# Properties predicted by machine learning (not first-principles results)

LiTiO(AsO4) (P21/c) by ML-r2SCAN+rVV10 -> bulk modulus 96 GPa